Machine-learning estimates, not calculations

ML-predicted HSE predicts that Cl on O's site next to Sb on Sn's site in rutile SnO2 (P42/mnm) has a binding energy for Fermi level at the valence band maximum (isolated defects minus complex) of -0.73 eV. ML-predicted r²SCAN gives diffusion of interstitial tin in zinc-blende ZnS (charge state +2) a migration barrier of 1.02 eV. surrogate HSE predicts that Mo on Hf's site next to a vacancy of Hf in monoclinic HfO2 (P21/c) (remark: shallow levels aren't counted) has a trap level Et − Ev (3-/4-) of 4.36 eV. surrogate HSE gives Zr migration by the interstitial mechanism in ZnTe (F-43m) (zinc-blende, charge +2) a migration barrier of 1.53 eV. ML-predicted HSE predicts that diffusion of interstitial manganese in zinc-blende BAs (charge state 0) has a migration barrier of 1.84 eV. ML-predicted HSE predicts that P on C's site next to interstitial Na in 4H-SiC (P63mc) has a binding energy for P_C⁺ + Na_i⁺ + 2 e⁻ → (P_C–Na_i)⁰ (isolated defects minus complex) of 0.05 eV. ML-estimated r²SCAN predicts that diffusion of the As_P-V_P complex in zinc-blende GaP (charge state -3) has a migration barrier of 2.99 eV. ML-predicted HSE predicts that the (P_Si–K_i) defect complex in diamond cubic Si (No. 227) (remark: shallow levels aren't counted) has a trap level Et − Ev (2+/0) of 0.88 eV. surrogate HSE predicts that diffusion of interstitial cobalt in ordered zinc-blende SiGe (charge state +3) has a migration barrier of 1.03 eV. estimated HSE predicts that the (Cl_Se–Cr_i) defect complex in 2H-WSe2 has a binding energy for Cl_Se⁰ + Cr_i⁰ → (Cl_Se–Cr_i)⁰ (isolated defects minus complex) of 0.74 eV. ML-r²SCAN gives diffusion of the Si_N-V_N complex in WC-type TaN a migration barrier of 5.25 eV. ML-HSE predicts that the (Ga_Si–Fe_i) defect complex in α-quartz SiO2 has a binding energy for Ga_Si⁻ + Fe_i⁺ → (Ga_Si–Fe_i)⁰ (isolated defects minus complex) of 1.48 eV.